Estimates for ideal, clean interfaces

surrogate r2SCAN+rVV10 run on hexagonal Mg(0001) on a tetragonal Pt2Si(101) substrate finished: interfacial work of separation = 2.59 J/m2
surrogate r2SCAN+rVV10 run on β-CdUO4(010) on a γ-Ca2GeO4(100) substrate finished: interfacial work of separation = 0.55 J/m2